| Crystal | Symmetry | Method | Pugh's ratio B/G |
|---|---|---|---|
| Mg3MnS4 | P2/c | ML-DFT (r2SCAN) | 1.48 |
| monoclinic Hf₂AlBa₈ | C2/m, #12 | ML-DFT (r2SCAN) | 1.67 |